Estimated by a model fitted to DFT

Calculations on F-43m NiMnSb(100) on I-4 Ni3P(110) with ML-estimated r²SCAN+rVV10 yield a work of separation of 3 J/m². With ML-estimated r²SCAN+rVV10, we obtain for F-43m Li2AgSb(100) on P-4m2 CdZnTe2(100) [zincblende (110)] a work of separation of 0.7 J/m². With ML-estimated r²SCAN+rVV10, we obtain for Fm-3m TiN(100) on R-3m KBiS2(10-14) (remark: this method failed a lab check: work of separation) a work of separation of 0.9 J/m². Calculations on a film of F-43m ScNiBi(100) on Pm-3m strontium titanate (100) with ML-estimated r²SCAN+rVV10 yield a work of separation of 1.6 J/m².